ML estimates for known or invented materials (not first-principles results).

Formula & Space group & Functional & Bulk modulus [GPa] \\
\hline
LaSb2Se8TlY2 & P1, No. 1 & ML-r²SCAN & 32.2 \\